{"formula": "Ba4MgSi2N6", "sg": "Fddd", "xc": "ML-r²SCAN and r²SCAN+rVV10", "static dielectric constant κ": 20.9}